Estimated by a model fitted to DFT

Formula, Space group, Case, Functional, Result
cubic gallium monoarsenide, -, In substituting for Ga adjacent to a vanadium interstitial defect, estimated HSE06 hybrid DFT, "complex binding energy ((In_Ga–vanadium_i)[+2] formed from In_Ga[0] + vanadium_i[+2], isolated defects minus complex) 0.06 eV"
zinc-blende AlAs, F-43m, Cl_As-Li_Al pair, ML-HSE06, pair binding energy (Cl_As(0) + Li_Al(-2) → Cl_As–Li_Al(-2)) 1.06 eV
wurtzite AlN, P63mc, Ca on the Al sublattice adjacent to Fe at a site normally held by Al, estimated HSE06, "complex binding energy, Ca_Al(-1) + Fe_Al(-1) → Ca_Al–Fe_Al(-2) -0.43 eV"
silicon, -, Ag on Si's site next to interstitial Be, ML-predicted HSE06, complex binding energy for total charge -1 1.49 eV
cubic BAs, -, Ni interstitial paired with an interstitial Li atom at nearest-neighbour distance, ML-estimated HSE06, binding energy (positive if they attract) (Fermi level at mid-gap) 0.14 eV
β-Ga2O3, -, Ge on Ga's site next to interstitial Cl, estimated HSE06, binding energy at E_F = the host's own trapped hole's level -0.46 eV
monoclinic HfO2, -, nearest-neighbour pair of Ag on the Hf sublattice and P on the Hf sublattice, ML-HSE06, binding energy with pair and constituents neutral 4.4 eV
4H-SiC, -, Se occupying one Si site paired with substitutional Bi on the Si site at nearest-neighbour distance, ML-predicted HSE06, binding energy associated with Bi_Si(0) + Se_Si(0) → Bi_Si–Se_Si(0) 0.72 eV